Estimated by a model fitted to DFT

ML-predicted HSE06 gives a nearest-neighbor pair of an extra, interstitial H atom and Mn substituting for In in bixbyite In2O3 a binding energy in the neutral charge state of 0.23 eV. estimated HSE06 gives the Li_Ga-Na_i complex in beta-Ga2O3 a binding energy evaluated at the host's own trapped hole's level of 0.28 eV. ML-HSE06 gives potassium replacing aluminum next to the vanadium interstitial in α-Al2O3 an E_b for K(Al)[0] + vanadium(i)[+3] -> (K(Al)–vanadium(i))[+3] (isolated defects minus complex) of 1.14 eV. estimated HSE06 predicts that a complex of Co at an interstitial site and B occupying one Sn site at nearest-neighbour separation in rutile SnO2 has a binding energy associated with B_Sn(-1) + Co_i(+1) → B_Sn–Co_i(0) of 1.49 eV. surrogate HSE06 gives Ti on Zr's site next to interstitial Be in monoclinic ZrO2 (space group P21/c) a binding energy (attraction positive) for Ti_Zr(0) + Be_i(+2) → Ti_Zr–Be_i(+2) of 0.41 eV. estimated HSE06 predicts that one P atom in place of a host O atom adjacent to the Ge-on-Ti substitution in tetragonal SrTiO3 has a binding energy for Ge_Ti(0) + P_O(+5) → Ge_Ti–P_O(+5) of 0.6 eV. ML-HSE06 gives the N_O-S_O complex in orthorhombic Si2N2O a binding energy with the Fermi level at mid-gap of 0.03 eV. estimated HSE06 gives interstitial C as a nearest neighbour of the Li_i defect in bixbyite Y2O3 a fixed-charge binding energy (q = 0) of 0.65 eV.